{"compound": "Pb6LaO7Br", "space_group": "Cc", "method": "ML-r2SCAN+rVV10", "universal anisotropy factor AU": 1.3}
{"compound": "trigonal CsAgWF6", "space_group": "P-31c, No. 163", "method": "ML-r2SCAN+U shifted to the HSE06 gap", "refractive index along the c axis at 589 nm": 1.5}
{"compound": "triclinic MgTi4Mo2W2O18", "space_group": "P-1, No. 2", "method": "ML-r2SCAN+U shifted to the HSE06 gap", "direct absorption coefficient at 589 nm [per μm]": 6}
{"compound": "orthorhombic La2ScRu3Ge4", "space_group": "Cmce, No. 64", "method": "ML-r²SCAN", "interband contribution to ε2 at 0.75 eV": 33}
{"compound": "HfNiSn", "space_group": "F-43m", "system": "interstitial H", "method": "ML-r2SCAN with HSE06 band edges", "remark": "further charges may be stable", "donor ionization energy (+1/0) [eV]": 0.0}
{"compound": "orthorhombic SrIr5Si3", "space_group": "Cmcm, No. 63", "method": "ML-r²SCAN", "square root of the mean-square Fermi velocity [×10⁵ m/s]": 3.3}
{"compound": "triclinic ZrNbFe4CuNi", "space_group": "P1, No. 1", "method": "ML-r²SCAN", "transport spin polarization [%]": 25}
{"compound": "Nb2TeS6", "space_group": "P-3m1", "method": "ML-r²SCAN", "total magnetic moment per atom [μB per atom]": 0.00}
{"compound": "orthorhombic Cs2NiAs2", "space_group": "Cmcm, No. 63", "system": "T = 300 K", "method": "ML-r2SCAN+rVV10", "lattice thermal conductivity along [001] [W/(m·K)]": 0.8}
{"compound": "orthorhombic CaC", "space_group": "Pbam, No. 55", "method": "ML-r2SCAN+rVV10", "average volume per atom [Å³/atom]": 20}
{"compound": "C8H4N4S2", "space_group": "P21/c", "method": "ML-r2SCAN with spin–orbit coupling", "α (VB spin splitting) [eV Å]": 0.000}
{"compound": "hexagonal YTi5Nb2In3Si2", "space_group": "P-6m2, No. 187", "method": "ML-r²SCAN", "free-carrier plasma energy without interband screening [eV]": 2.0}
{"compound": "orthorhombic Gd3Tl3Si4Sb2S18", "space_group": "Pmn21, No. 31", "method": "ML-r2SCAN+rVV10", "total magnetic moment per atom [μB per atom]": 0.00}
{"compound": "CuNa2SbO6", "space_group": "R3", "method": "ML-r2SCAN+U", "hole effective mass in the ab plane [m_e]": 10}
{"compound": "YPt2In2", "space_group": "I4/mmm", "method": "ML-r²SCAN", "optical reflectivity R at 450 nm [%]": 45}
{"compound": "triclinic La3W4O16F", "space_group": "P-1, No. 2", "system": "point defect W_La", "method": "ML-r2SCAN with HSE06 band edges", "remark": "further charges may be stable", "trap depth Ec − Et (0/-1) [eV]": 0.7}